Estimates, from a fitted model

One useful number: FeSb2Te0.7O0.3 has an ML-estimated lattice thermal conductivity of 1.47 W/(m K).